Source of all values: a machine-learned model estimating the named method's output, not calculations or measurements. Some random noise has been added.

For the binding energy (neutral pair relative to its separate neutral parts, positive if bound) of the 1NN complex of the Te monovacancy with the As-on-Zn substitution in zinc-blende ZnTe, surrogate HSE06 yields 1.4 eV.
The surrogate HSE06 number for the defect-defect binding energy of a defect pair in 4H-SiC with the Se-on-C substitution next to Mo at a site normally held by Si (remark: all defects neutral) is 3.3 eV.
Note that the surrogate HSE06 pair binding energy (energy of the isolated neutral defects minus that of the neutral pair) for a complex of substitutional In on the Ga site and Mo at an interstitial site at nearest-neighbour separation in zinc-blende GaAs is 0.5 eV.
We consider a single Hf atom replacing Al paired with Cl on the N sublattice at nearest-neighbour distance in wurtzite AlN, for which the surrogate HSE06 neutral complex binding energy is 0.6 eV.
[surrogate HSE06] The neutral-state binding energy for the Zn_i defect with vanadium at an interstitial site as its nearest neighbour in TiO2 (I41/amd) is 0.1 eV.
Modelling the P_Zn substitutional defect immediately neighbouring Mn occupying one Zn site in ZnO (P63mc) with surrogate HSE06, one finds that the neutral-pair binding energy (positive when the pair is more stable than its separate neutral parts) is -0.2 eV.
For a system consisting of the nearest-neighbour pair of an interstitial Mn atom and the Sr_Zr substitutional defect in ZrO2 (P21/c) (remark: all defects neutral), the surrogate HSE06 binding energy is 5.35 eV.
This section concerns an empty F lattice site in the first coordination shell of one Cl atom in place of a host F atom in CaF2 (Fm-3m), whose pair dissociation energy (energy needed to split the neutral pair into isolated neutral defects) in surrogate HSE06 is 0.36 eV.
Surrogate HSE06 puts the pairwise binding energy for substitutional P on the S site and a single C atom replacing S in adjacent positions in the zinc-blende ZnS lattice (remark: all defects neutral) at 0.9 eV.
According to surrogate HSE06, the pair dissociation energy (energy needed to split the neutral pair into isolated neutral defects) for the nearest-neighbour pair of N on the O sublattice and Cl substituting for O in La2O3 equals about 2.6 eV.
